Estimated by a model fitted to DFT

Task: estimate the ML-estimated r2SCAN+rVV10 result for I4/mcm Co2B(101) on P63/mcm Hf5Al3N(10-11).
Answer: separation work 4.12 J/m2

Task: estimate the ML-estimated r2SCAN+rVV10 result for the orthorhombic CuTe(001)/tetragonal ZnF2(110) interface (remark: this method failed a lab check: work of separation).
Answer: separation work 0.27 J/m2

Q: What does ML-estimated r2SCAN+rVV10 give for the tetragonal WB(112)/cubic TiC(100) interface?
A: The separation work is 3.62 J/m2.

Task: estimate the ML-estimated r2SCAN+rVV10 result for the rhombohedral Ca2AsI(10-14)/cubic CuCl(110) interface.
Answer: separation work 0.57 J/m2

Q: What does ML-estimated r2SCAN+rVV10 give for the body-centered tetragonal In(001)/hexagonal Mg(10-11) interface?
A: The separation work is 1.28 J/m2.

Q: What does ML-estimated r2SCAN+rVV10 give for Pbam Ru5Si3(100) on Pm-3m SrHg(111)?
A: The separation work is 2.41 J/m2.

Task: estimate the ML-estimated r2SCAN+rVV10 result for the tetragonal Mo2B(211)/fcc Pb(100) interface.
Answer: separation work 2.03 J/m2

Q: What does ML-estimated r2SCAN+rVV10 give for CuAu(101) on N-ended Ta2N(−12−11) (ε-Fe2N structure) (remark: this method has passed no lab check, and failed one on pairs that react)?
A: The ideal work of separation (W_sep) is 2.66 J/m2.

Q: What does ML-estimated r2SCAN+rVV10 give for the cubic YPt3(111)/hexagonal Re(0001) interface?
A: The separation work is 3.93 J/m2.

Task: estimate the ML-estimated r2SCAN+rVV10 result for P63/mmc Ti2AlC(0001) on Fd-3m NdPt2(110).
Answer: separation work 4.12 J/m2

Task: estimate the ML-estimated r2SCAN+rVV10 result for the 1:2 ordered perovskite Ba3MgNb2O9(10-12)/tetragonal InGaP2(100) [zincblende (110)] interface.
Answer: separation work 0.84 J/m2

Q: What does ML-estimated r2SCAN+rVV10 give for the NaCl-type ThGe(100)/cubic YSb(100) interface?
A: The separation work is 1.61 J/m2.

Task: estimate the ML-estimated r2SCAN+rVV10 result for R-3m HgIn(11-20) on Pm-3m PrMg(100).
Answer: separation work 2.2 J/m2

Task: estimate the ML-estimated r2SCAN+rVV10 result for the orthorhombic YGe(001)/wurtz-stannite AgCd2GaS4(010) interface (remark: this method failed a lab check: work of separation).
Answer: separation work 1.16 J/m2

Task: estimate the ML-estimated r2SCAN+rVV10 result for the monoclinic AlNbO4(20-1)/orthorhombic Bi2O2S(021) interface.
Answer: separation work 1.07 J/m2

Q: What does ML-estimated r2SCAN+rVV10 give for the cubic Mo3Si(110)/cubic CaS(100) interface (remark: this method failed a lab check: work of separation)?
A: The separation work is 1.74 J/m2.

Q: What does ML-estimated r2SCAN+rVV10 give for the A-type Nd2O3(0001)/tetragonal MgSiAs2(110) interface?
A: The separation work is 1.01 J/m2.

Q: What does ML-estimated r2SCAN+rVV10 give for the hexagonal GaS(0001)/rhombohedral KTbS2(0001) interface?
A: The separation work is 0.2 J/m2.

Q: What does ML-estimated r2SCAN+rVV10 give for the hcp Lu(10-11)/orthorhombic CrB(111) interface?
A: The separation work is 3.84 J/m2.

Q: What does ML-estimated r2SCAN+rVV10 give for F-43m NiMnSb(110) on I-42d CuInSe2(101) (remark: this method failed a lab check: work of separation)?
A: The separation work is 1.28 J/m2.

Q: What does ML-estimated r2SCAN+rVV10 give for the AuCu3-type TmIn3(100)/tetragonal Cu2CdSiTe4(001) interface (remark: this method failed a lab check: work of separation)?
A: The separation work is 1.31 J/m2.

Q: What does ML-estimated r2SCAN+rVV10 give for the trigonal Zr5Te6(10-11)/fcc Au(110) interface?
A: The separation work is 1.6 J/m2.

Q: What does ML-estimated r2SCAN+rVV10 give for Pm-3n Nb3Au(100) on Pm-3m Cu3Au(100)?
A: The separation work is 4 J/m2.

Q: What does ML-estimated r2SCAN+rVV10 give for the cubic DyH2(110)/tetragonal CoPt(001) interface?
A: The separation work is 2.73 J/m2.

Task: estimate the ML-estimated r2SCAN+rVV10 result for the hexagonal NbSe2(0001)/cubic InP(100) interface (remark: this method failed a lab check: work of separation).
Answer: separation work 0.48 J/m2

Q: What does ML-estimated r2SCAN+rVV10 give for the hexagonal Nb2AlC(0001)/cubic MgPd(100) interface?
A: The separation work is 4.14 J/m2.

Q: What does ML-estimated r2SCAN+rVV10 give for the tetragonal Sn(110)/orthorhombic BaPd(010) interface?
A: The separation work is 1.14 J/m2.

Task: estimate the ML-estimated r2SCAN+rVV10 result for the cubic ZrIr3(100)/orthorhombic PdGe(101) interface.
Answer: separation work 3.99 J/m2

Task: estimate the ML-estimated r2SCAN+rVV10 result for Pnma P2O5(100) on Pm-3m TlBr(110).
Answer: separation work 0.15 J/m2

Q: What does ML-estimated r2SCAN+rVV10 give for Pm-3m FeCo(110) on C2/m TiO(201)?
A: The separation work is 3.35 J/m2.

Q: What does ML-estimated r2SCAN+rVV10 give for Ti5Si3(10−10) covered by Ga(010) (remark: this method has passed no lab check, and failed one on pairs that react)?
A: The ideal work of separation (W_sep) is 2.53 J/m2.

Task: estimate the ML-estimated r2SCAN+rVV10 result for Im-3m W(110) on I-42d SiO2(101) (remark: this method failed a lab check: work of separation).
Answer: separation work 2.53 J/m2